Predictions of a model fitted to DFT for possibly hypothetical materials:

Calculations on the hexagonal Ti2InN(0001)/orthorhombic LaGaO3(110) interface with ML-r²SCAN+rVV10 with HSE06 band edges (remark: this method failed a lab check) yield an n-type barrier height of 1.85 eV. Calculations on BL TaBa2Te3 with ML-r²SCAN+rVV10 (remark: this method failed a lab check) yield a work of separation of 0.313 J/m^2. Calculations on monoclinic Ga2Se3(010) with an orthorhombic Cu2CdSiS4(010) overlayer, lattice match 2 with ML-r²SCAN+rVV10 with HSE06 band edges yield a valence band offset of Cu2CdSiS4 with respect to Ga2Se3 of -0.14 eV. Calculations on amorphous Si58As19Te17Se6 with ML-r²SCAN+rVV10 (remark: a learned potential made the glass) yield a modulus of elasticity in tension of 48.9 GPa. Calculations on amorphous Ga24Se49S27 with ML-r²SCAN+rVV10 (remark: a learned potential made the glass) yield a formation energy of -0.31 eV/atom. With ML-DFT-r2SCAN, we obtain for NaMg4V3O12 (I-42d) a CBM effective mass of 14.3 m0. With ML-r²SCAN+rVV10 with HSE06 band edges, we obtain for monolayer MoSSe (S side down) contacted by Ti3C2Cl2 (remark: this method failed a lab check) an n-type barrier height of 0.31 eV. Calculations on HfDy2SeS4 (Pnma) (temperature: 300) with ML-DFT-r2SCAN yield a lattice contribution to the thermal conductivity at room temperature (directional average, single isotope per element, r2SCAN + BTE) of 2.42 W/mK. With ML-DFT-r2SCAN, we obtain for amorphous (Sc2O3)0.389(GeO2)0.611 (remark: a learned potential made the glass) a static dielectric constant of 13.7. Calculations on the hexagonal LaCu2(10-10)/orthorhombic LaInO3(110) interface with ML-r²SCAN+rVV10 with HSE06 band edges (remark: this method failed a lab check) yield an n-type barrier height of 0.90 eV. With ML-r²SCAN on a learned potential's paths, we obtain for B migration by the vacancy mechanism in InB (C2/m) (path: the easiest) a diffusion energy barrier of 1.28 eV. Calculations on Cr2MnLi2S5 (Fd-3m) with ML-r²SCAN+rVV10 yield a lattice contribution to the thermal conductivity at room temperature (directional average, single isotope per element, r2SCAN + BTE) of 9.3 W/mK. With ML-HSE06 + spin-orbit coupling, we obtain for Si0.84375Ge0.15625/Ga on Si(110) (remark: this method failed a lab check) a valence band offset of Si0.84375Ge0.15625 with respect to Ga of -0.60 eV. Calculations on amorphous Si49Y40Ta11 oxynitride with 34% N with ML-DFT-r2SCAN (remark: a learned potential made the glass) yield a predicted Eg including tail states of 3.09 eV. Calculations on Ta11Br4(210) (P4_2/mnm) with ML-DFT-r2SCAN yield an E_surf of 0.70 J/m^2. With ML-HSE06 + spin-orbit coupling, we obtain for In0.6875Al0.3125As0.5P0.5/GaAs, (001) orientation, at the in-plane lattice constant of In0.3125Ga0.6875As (remark: this method failed a lab check) a conduction band offset of GaAs with respect to In0.6875Al0.3125As0.5P0.5 of -0.19 eV. Calculations on the BN(0001) (layered boron nitride type)/Ga(010) interface with ML-r²SCAN+rVV10 with HSE06 band edges yield an n-type barrier height of 3.46 eV. With ML-DFT-r2SCAN, we obtain for Al2Fe3Gd (P6/mmm) an intraband plasma frequency of 3.09 eV. Calculations on RuMg (C2) with ML-DFT-r2SCAN yield an intraband plasma frequency of 2.72 eV. Calculations on thorium titanate (ThTi2O6) (C2/c) with ML-DFT-r2SCAN (remark: without LO-TO splitting) yield a highest-frequency Γ mode without LO–TO splitting of 778 1/cm. With ML-r²SCAN+rVV10, we obtain for Au(111) on SnO(001) (litharge structure) (remark: this method failed a lab check) a work of separation of 1.11 J/m^2. With ML-r²SCAN with hybrid band edges, we obtain for an a-La0.6P0.4O1.9 gate dielectric on 4H-SiC (remark: a learned potential made the glass; this method failed a lab check) a conduction-edge offset (La0.6P0.4O1.9 relative to 4H-SiC) of 2.16 eV. Calculations on Zn2NiLa8 (C2/m) with ML-DFT-r2SCAN yield a formation energy from the elements of -0.16 eV/atom. Calculations on cubic CsF(110) with a tetragonal AgLaOS(001) overlayer, lattice match 3 with ML-r²SCAN+rVV10 with HSE06 band edges yield a valence band offset of AgLaOS with respect to CsF of 3.25 eV.